Approximate values: calculated results with some random noise added.

As for orthorhombic Rb2ZnCl4(001) covered by monoclinic TaSb2(10-1) (remark: this method failed a lab check: work of separation), the work of separation with approximate r²SCAN+rVV10 comes out at 0.19 J/m².
For the work of separation for chalcopyrite-type CuPN2(101) covered by MoSi2-type TaNi2(001) (remark: this method failed a lab check: work of separation), the approximate r²SCAN+rVV10 value is about 3.31 J/m².
In the case of tetragonal AgInSe2(103) covered by rhombohedral Ti5Al2C3(0001) (remark: this method failed a lab check: work of separation), the work of separation from approximate r²SCAN+rVV10 is about 3.0 J/m².
What does approximate r²SCAN+rVV10 give for the work of separation of cubic Mg2Ge(111) covered by antifluorite Na2Te(111)? 0.91 J/m².
The approximate r²SCAN+rVV10 data give the work of separation for cubic C(110) covered by orthorhombic BaPd(010) (remark: this method failed a lab check: work of separation) as 1.5 J/m².
For cubic PbSe(100) covered by cubic CaTe(100), the work of separation at the approximate r²SCAN+rVV10 level of theory is 0.66 J/m².
Within the approximate r²SCAN+rVV10 approximation, the work of separation for cubic TiW(111) [bcc (111)] covered by rhombohedral PdCoO2(0001) takes the value 6.4 J/m².
For WC-type MoP(10-10) covered by tetragonal Ti5Si4(001), the approximate r²SCAN+rVV10 work of separation is 3.05 J/m².
Using approximate r²SCAN+rVV10, we find that the work of separation for fluorite-type NiSi2(110) covered by cubic Co2MnSi(110) is 4.39 J/m².
Property: work of separation; system: Pa-3 PdSb2(111) on Fd-3m HfW2(111); approximate r²SCAN+rVV10 value: about 4.3 J/m².
Approximate r²SCAN+rVV10 work of separation for rhombohedral CrCl3(0001) covered by L21 Co2FeAl(111) (remark: this method failed a lab check: work of separation): about 1.26 J/m².
With approximate r²SCAN+rVV10, the work of separation for orthorhombic Na2S5(011) covered by tetragonal NbPd3(001) (remark: this method failed a lab check: work of separation) is about 3.3 J/m².
Property: work of separation; system: orthorhombic Y3TaO7(110) covered by hexagonal V2AlC(0001) (remark: this method failed a lab check: work of separation); approximate r²SCAN+rVV10 value: about 2.52 J/m².
In the approximate r²SCAN+rVV10 description of a K(110) coating on MoB(112) (α-MoB type), the work of separation is about 1.2 J/m².
Based on approximate r²SCAN+rVV10, the work of separation for hexagonal Pt2Si3(0001) covered by hexagonal Hf(0001) is estimated at about 4.43 J/m².
With approximate r²SCAN+rVV10, the work of separation for P2/c MgWO4(010) on P63/mmc InSe(0001) is 0.30 J/m².
What does approximate r²SCAN+rVV10 give for the work of separation of olivine-type Ca2GeO4(100) covered by rhombohedral CdCN2(01-12)? about 1.05 J/m².
In the case of orthorhombic PdS2(001) covered by cubic SrS(100), the work of separation from approximate r²SCAN+rVV10 is 0.23 J/m².
